However they are worded, all statements below give machine-learned estimates of the named method's results, not calculations or measurements. Some random noise has been added.

Note that the ML-r2SCAN+rVV10 interfacial work of separation for the Cu(001)/ZrN(001) (rock salt structure) stack with N at an areal density of 8.4 nm^-2 between the layers (remark: this method has passed no lab check, and failed one on pairs that react) is 2.56 J/m².
Density functional theory with ML-r2SCAN puts the impurity-modified work of separation for a film of NiAl(110) on tungsten carbide-type MoC(10-10) with 8.2 B atoms per square nanometre at the interface (remark: not checked against measurements) at 2.37 J/m2.
Note that the ML-r2SCAN relaxed separation energy per unit area for TiN(001) deposited over H at a coverage of 0.50 ML on WC-ended ζ-Fe2N-type W2C(110) (remark: not checked against measurements) is 1.0 J/m².
In ML-r2SCAN, the relaxed work of separation (cost per unit area of detaching the film, with the impurity on the more favourable face) associated with an interface holding 2.6 Si atoms per square nanometre between TiN(001) and FeSi-type CoSi(001) (remark: not checked against measurements) is 0.8 J/m2.
For reference, the ML-r2SCAN interfacial work of separation for the interface between Cu(001) and sinoite-type Si2N2O(010) containing an amount of N equivalent to 0.61 ML (remark: not checked against measurements) is about 0.74 J/m².
Within ML-r2SCAN, the work of separation after relaxation for the Pd(001)/HfO2(-111) (baddeleyite structure) interface with 2.3 N atoms per square nanometre (remark: not checked against measurements) comes to 0.5 J/m2.
Here the interfacial work of separation for the interface between Cr(110) and N-ended Ti3AlN(001) (antiperovskite structure) containing 1.2e15 O atoms per square centimetre (remark: not checked against measurements) is given by ML-r2SCAN as 2.6 J/m2.
In the ML-r2SCAN+rVV10 description of Ag(111) on Ti-ended Ti5Si3(10-11) (Mn5Si3 structure) with Cr at 9.0 atoms per nm² trapped beneath the film (remark: this method has passed no lab check, and failed one on pairs that react), the impurity-modified work of separation is 2.40 J/m².
At the ML-r2SCAN+rVV10 level, the relaxed separation work for the Sb(0001)/fluorite-type SrF2(111) interface after the addition of H at 1.12 monolayer coverage (remark: this method failed a lab check: a work of adhesion's change between two substrates) is 0.2 J/m².
For Sn(100)/ZrSiO4(100) (zircon structure) with S at 3.8 atoms per nm² between film and substrate (remark: this method failed a lab check: a work of adhesion's change between two substrates), we find the ML-r2SCAN+rVV10 separation energy per unit area (after relaxation, impurity kept on the side that minimizes the energy) to be 0.48 J/m2.
For the NiAl(110)/FeSi-type CoSi(001) interface with O at an areal density of 7.0 nm^-2 (remark: not checked against measurements), ML-r2SCAN gives the work of separation after relaxation as 0.6 J/m2.
